Estimated by a model fitted to DFT

Task: estimate the ML-estimated r²SCAN+rVV10 result for R-3m Sb(0001) on P63/mmc BaNiO3(10-10) (remark: this method failed a lab check: work of separation).
Answer: interface separation energy 0.31 J/m^2

Q: What does ML-estimated r²SCAN+rVV10 give for the V3Sb(110)/BeTe(110) interface (remark: this method failed a lab check: work of separation)?
A: The interface separation energy is 2.91 J/m^2.

Q: What does ML-estimated r²SCAN+rVV10 give for the Tc(10-11)/AlInP2(100) [zincblende (110)] interface (remark: this method failed a lab check: work of separation)?
A: The interface separation energy is 3.2 J/m^2.

Q: What does ML-estimated r²SCAN+rVV10 give for Al(111) on GeO2(0001) (quartz structure) (remark: this method failed a lab check: a work of adhesion's change between two substrates)?
A: The work of interfacial separation per unit area is 0.32 J/m^2.

Q: What does ML-estimated r²SCAN+rVV10 give for the Ni2B(101)/Ac(100) interface?
A: The interface separation energy is 3.42 J/m^2.

Q: What does ML-estimated r²SCAN+rVV10 give for the CoGe2(110)/TlAsS2(001) interface (remark: this method failed a lab check: work of separation)?
A: The interface separation energy is 1.36 J/m^2.

Task: estimate the ML-estimated r²SCAN+rVV10 result for Fd-3m YPt2(110) on P213 FeSi(110) (remark: this method failed a lab check: work of separation).
Answer: interface separation energy 3.16 J/m^2

Task: estimate the ML-estimated r²SCAN+rVV10 result for the ZrRu(100)/Zr2Si(101) interface.
Answer: interface separation energy 4.72 J/m^2

Q: What does ML-estimated r²SCAN+rVV10 give for the Tm(0001)/TaB2(0001) interface?
A: The interface separation energy is 4.77 J/m^2.

Q: What does ML-estimated r²SCAN+rVV10 give for the interface between Sr(001) and HfN(110) (remark: this method has passed no lab check, and failed one on pairs that react)?
A: The work of interfacial separation per unit area is 2.22 J/m^2.

Task: estimate the ML-estimated r²SCAN+rVV10 result for Im-3m Mo(100) on P63/mmc MoS2(0001) (remark: this method failed a lab check: work of separation).
Answer: interface separation energy 1.89 J/m^2

Q: What does ML-estimated r²SCAN+rVV10 give for the Hf(0001)/hexagonal La(0001) interface?
A: The interface separation energy is 2.5 J/m^2.

Q: What does ML-estimated r²SCAN+rVV10 give for the TiTe2(0001)/SnO2(110) interface (remark: this method failed a lab check: work of separation)?
A: The interface separation energy is 0.39 J/m^2.

Task: estimate the ML-estimated r²SCAN+rVV10 result for P63/mmc Hf(0001) on P-421c Pd4S(100).
Answer: interface separation energy 4.91 J/m^2

Q: What does ML-estimated r²SCAN+rVV10 give for the Ce2N2Se(01-11)/YF3(111) interface?
A: The interface separation energy is 1.19 J/m^2.

Q: What does ML-estimated r²SCAN+rVV10 give for the Mo2B(001)/Ti2AlC(0001) interface?
A: The interface separation energy is 4.96 J/m^2.

Q: What does ML-estimated r²SCAN+rVV10 give for the Ni3Sn4(100)/NbP(001) interface?
A: The interface separation energy is 3.81 J/m^2.

Task: estimate the ML-estimated r²SCAN+rVV10 result for the Ti3AlC2(0001)/Fe(111) interface.
Answer: interface separation energy 4.18 J/m^2

Task: estimate the ML-estimated r²SCAN+rVV10 result for the Cu(110)/V5Si3(110) interface.
Answer: interface separation energy 3.64 J/m^2

Task: estimate the ML-estimated r²SCAN+rVV10 result for the WB(001)/LaSb(100) interface.
Answer: interface separation energy 1.8 J/m^2

Q: What does ML-estimated r²SCAN+rVV10 give for the interface between Li(110) and TiC(110) (remark: this method has passed no lab check, and failed one on pairs that react)?
A: The work of interfacial separation per unit area is 2.57 J/m^2.

Q: What does ML-estimated r²SCAN+rVV10 give for the interface between Ga(010) and VC(001) (remark: this method has passed no lab check, and failed one on pairs that react)?
A: The work of interfacial separation per unit area is 1.54 J/m^2.

Task: estimate the ML-estimated r²SCAN+rVV10 result for P-3m1 Ta2C(10-10) on Fm-3m Pb(100).
Answer: interface separation energy 2.51 J/m^2

Task: estimate the ML-estimated r²SCAN+rVV10 result for the NbAs(001)/PbSe(110) interface (remark: this method failed a lab check: work of separation).
Answer: interface separation energy 2.21 J/m^2

Q: What does ML-estimated r²SCAN+rVV10 give for the HoRh(110)/BaZnF4(010) interface (remark: this method failed a lab check: work of separation)?
A: The interface separation energy is 1.06 J/m^2.

Q: What does ML-estimated r²SCAN+rVV10 give for the Nb3Te4(10-10)/RbDyO2(10-14) interface (remark: this method failed a lab check: work of separation)?
A: The interface separation energy is 1.07 J/m^2.

Q: What does ML-estimated r²SCAN+rVV10 give for Pmmn Ag3Sn(021) on P42/mnm TaO2(100)?
A: The interface separation energy is 0.64 J/m^2.

Task: estimate the ML-estimated r²SCAN+rVV10 result for Fd-3m Ge(100) on I-42d CuInSe2(110).
Answer: interface separation energy 0.94 J/m^2

Q: What does ML-estimated r²SCAN+rVV10 give for the Ag(100)/Mg2SiO4(101) interface (remark: this method failed a lab check: work of separation)?
A: The interface separation energy is 0.99 J/m^2.

Q: What does ML-estimated r²SCAN+rVV10 give for the interface between Pb(111) and ScPO4(100) (remark: this method failed a lab check: a work of adhesion's change between two substrates)?
A: The work of interfacial separation per unit area is 0.36 J/m^2.

Q: What does ML-estimated r²SCAN+rVV10 give for R-3m Ti5Al2C3(0001) on P3121 IrGe4(0001)?
A: The interface separation energy is 4.14 J/m^2.

Task: estimate the ML-estimated r²SCAN+rVV10 result for the ZnF2(101)/BaSiO3(001) interface.
Answer: interface separation energy 1.04 J/m^2